| Formula | Theory | Remark | Energy of formation from the elements [eV atom⁻¹] |
|---|---|---|---|
| a-Si0.54P0.33O0.13 (2.331 g/cm3) | ML-r2SCAN+rVV10 | a learned potential made the glass | -0.37 |
| a-Si0.38Ge0.28B0.19Al0.15O1.83 | ML-r2SCAN+rVV10 | a learned potential made the glass | -2.53 |
| a-In0.55Ga0.25Zn0.2O1.4 | ML-r2SCAN+rVV10 | a learned potential made the glass | -1.79 |
| a-AlSiHfLaOxNy (Al:Si:Hf:La = 72:15:7:6, O:N = 84:16) | ML-r2SCAN+rVV10 | a learned potential made the glass | -2.92 |